# Neural-network predictions for possibly hypothetical materials

Q: What does ML-r²SCAN give for Sn2 Tc1 Zr1 (space group Cmcm, no. 63)?
A: The shear modulus G is 57 GPa.

Q: What does ML-PBEsol give for Ge7 Hf18 Ni4 Sr1 (space group I4/m, no. 87)?
A: The shear modulus G is 59 GPa.

Task: estimate the ML-r²SCAN+rVV10 result for Ni4 Si1 Zn1 (space group P-4m2, no. 115).
Answer: shear modulus G 72 GPa

Task: estimate the ML-r²SCAN result for Al3 Au2 Ni2 Sn1 Zr4 (space group R-3m, no. 166).
Answer: shear modulus G 73 GPa

Q: What does ML-r²SCAN give for Cs2AsAg (space group Cmcm)?
A: The shear modulus G is 7.0 GPa.

Task: estimate the ML-r²SCAN result for Mg1 S8 Sc3 Y3 (space group R-3m, no. 166).
Answer: shear modulus G 55 GPa

Task: estimate the ML-r²SCAN result for As2 Rh1 V1 (space group Cm, no. 8).
Answer: shear modulus G 64 GPa

Task: estimate the ML-r²SCAN result for Ca4Ta2O9 (space group P-1).
Answer: shear modulus G 72 GPa